Estimates for ideal, clean interfaces

Q: What does estimated r2SCAN+rVV10 give for orthorhombic CrB(111) on top of bcc W(110)?
A: The ideal work of separation (W_sep) is 5.4 J/m2.

Q: What does estimated r2SCAN+rVV10 give for Fm-3m ThP(100) on P63/mmc AuSn(10-11)?
A: The ideal work of separation (W_sep) is 1.6 J/m2.

Q: What does estimated r2SCAN+rVV10 give for hexagonal WC(10-11) on top of trigonal TiTe2(0001)?
A: The ideal work of separation (W_sep) is 1.4 J/m2.

Task: estimate the estimated r2SCAN+rVV10 result for bcc W(110) on top of orthorhombic PbBr2(001) (remark: this method failed a lab check: work of separation).
Answer: ideal work of separation (W_sep) 1 J/m2

Task: estimate the estimated r2SCAN+rVV10 result for hexagonal NbN(10-10) on top of tetragonal SrS2(001) (remark: this method failed a lab check: work of separation).
Answer: ideal work of separation (W_sep) 0.5 J/m2

Task: estimate the estimated r2SCAN+rVV10 result for tetragonal MoSi2(101) on top of orthorhombic V2MoO8(010) (remark: this method failed a lab check: work of separation).
Answer: ideal work of separation (W_sep) 2.1 J/m2

Q: What does estimated r2SCAN+rVV10 give for orthorhombic PdSi(111) on top of orthorhombic Pd2B(110)?
A: The ideal work of separation (W_sep) is 2.6 J/m2.

Q: What does estimated r2SCAN+rVV10 give for β-WP2(010) on top of cubic NbC(100)?
A: The ideal work of separation (W_sep) is 1.3 J/m2.

Task: estimate the estimated r2SCAN+rVV10 result for delafossite PtCoO2(0001) on top of fcc Cu(100).
Answer: ideal work of separation (W_sep) 5.1 J/m2

Task: estimate the estimated r2SCAN+rVV10 result for Fd-3m Bi2Ru2O7(111) on R-3m Bi2Te2Se(0001) (remark: this method failed a lab check: work of separation).
Answer: ideal work of separation (W_sep) 0.5 J/m2

Task: estimate the estimated r2SCAN+rVV10 result for hexagonal Mo2GaC(0001) on top of fluorite CaF2(110) (remark: this method failed a lab check: work of separation).
Answer: ideal work of separation (W_sep) 0.9 J/m2

Q: What does estimated r2SCAN+rVV10 give for CsCl-type TmTl(100) on top of wurtzite-derived Zn2PN3(100) (remark: this method failed a lab check: work of separation)?
A: The ideal work of separation (W_sep) is 2.5 J/m2.

Task: estimate the estimated r2SCAN+rVV10 result for cubic Ir(110) on top of orthorhombic MgGeN2(010) (remark: this method failed a lab check: work of separation).
Answer: ideal work of separation (W_sep) 2.8 J/m2

Q: What does estimated r2SCAN+rVV10 give for hexagonal Hf3Al3C5(0001) on top of zinc-blende ZnTe(111)B (remark: this method failed a lab check: work of separation)?
A: The ideal work of separation (W_sep) is 1.3 J/m2.

Q: What does estimated r2SCAN+rVV10 give for rock-salt TbAs(100) on top of cubic Fe4N(100)?
A: The ideal work of separation (W_sep) is 2.7 J/m2.

Task: estimate the estimated r2SCAN+rVV10 result for Pm-3n Nb3Pt(110) on R-3c AlF3(01-12) (remark: this method failed a lab check: work of separation).
Answer: ideal work of separation (W_sep) 1 J/m2